β-Al0.5In0.5GaO3/β-In0.25Ga1.75O3 on β-Al0.25In0.25Ga1.5O3(010)
functional: an ML model of a dielectric-dependent hybrid with spin–orbit coupling
remark: this method failed a lab check
valence-band edge of the first layer above that of the second layer: 0.23 eV

PbSn0.5Ti0.5O3/LaSc0.75Y0.25O3 interface grown on CaHfO3(001)
functional: an ML model of a dielectric-dependent hybrid with spin–orbit coupling
remark: this method failed a lab check
valence-band edge of the first layer above that of the second layer: 0.77 eV

Ba0.5Sr0.5TiO3/LaAl0.5Sc0.5O3 on KTa0.75Nb0.25O3(001)
functional: an ML model of a dielectric-dependent hybrid with spin–orbit coupling
remark: this method failed a lab check
valence-band edge of the first layer above that of the second layer: 0.33 eV

β-Al1.25In0.25Ga0.5O3/β-Al0.75In0.25GaO3 interface grown on β-Al1.25Ga0.75O3(001)
functional: an ML model of a dielectric-dependent hybrid with spin–orbit coupling
remark: this method failed a lab check
valence-band edge of the first layer above that of the second layer: -0.19 eV

PbHfO3/CaSnO3 interface grown on NdGaO3(001)
functional: an ML model of a dielectric-dependent hybrid with spin–orbit coupling
remark: this method failed a lab check
valence-band edge of the first layer above that of the second layer: 1.70 eV

Sr0.5Ca0.5TiO3/LaAlO3 on SrTiO3(001)
functional: an ML model of a dielectric-dependent hybrid with spin–orbit coupling
remark: this method failed a lab check
valence-band edge of the first layer above that of the second layer: 0.17 eV

YScO3/KTa0.75Nb0.25O3 on Na0.5Ag0.5NbO3(001)
functional: an ML model of a dielectric-dependent hybrid with spin–orbit coupling
remark: this method failed a lab check
valence-band edge of the first layer above that of the second layer: 0.08 eV

β-In0.25Ga1.75O3/β-Al0.25In0.5Ga1.25O3 on β-Ga2O3(−201)
functional: an ML model of a dielectric-dependent hybrid with spin–orbit coupling
remark: this method failed a lab check
valence-band edge of the first layer above that of the second layer: -0.24 eV

PbHf0.75Ti0.25O3/Ba0.5Sr0.5TiO3 interface grown on Ba0.5Sr0.5Zr0.75Ti0.25O3(001)
functional: an ML model of a dielectric-dependent hybrid with spin–orbit coupling
remark: this method failed a lab check
valence-band edge of the first layer above that of the second layer: 0.46 eV

PbZr0.25Hf0.75O3/SrHfO3 on SrSnO3(001)
functional: an ML model of a dielectric-dependent hybrid with spin–orbit coupling
remark: this method failed a lab check
valence-band edge of the first layer above that of the second layer: 1.27 eV

β-Al1.5In0.25Ga0.25O3/β-Al1.25In0.5Ga0.25O3 interface grown on β-Al0.75Ga1.25O3(−201)
functional: an ML model of a dielectric-dependent hybrid with spin–orbit coupling
remark: this method failed a lab check
valence-band edge of the first layer above that of the second layer: -0.32 eV

SrHfO3/SrSnO3 on Sr0.5Pb0.5Zr0.75Sn0.25O3(001)
functional: an ML model of a dielectric-dependent hybrid with spin–orbit coupling
remark: this method failed a lab check
valence-band edge of the first layer above that of the second layer: 0.09 eV

Sr0.5Pb0.5HfO3/BiInO3 interface grown on SrHfO3(001)
functional: an ML model of a dielectric-dependent hybrid with spin–orbit coupling
remark: this method failed a lab check
valence-band edge of the first layer above that of the second layer: -0.02 eV

La0.5Y0.5Al0.25Sc0.75O3/SrHfO3 on NdGaO3(001)
functional: an ML model of a dielectric-dependent hybrid with spin–orbit coupling
remark: this method failed a lab check
valence-band edge of the first layer above that of the second layer: 0.50 eV

PbZrO3/SrHf0.5Ti0.5O3 interface grown on SrTiO3(001)
functional: an ML model of a dielectric-dependent hybrid with spin–orbit coupling
remark: this method failed a lab check
valence-band edge of the first layer above that of the second layer: 1.19 eV

BaTiO3/NaSbO3 on SrTiO3(001)
functional: an ML model of a dielectric-dependent hybrid with spin–orbit coupling
remark: this method failed a lab check
valence-band edge of the first layer above that of the second layer: 1.14 eV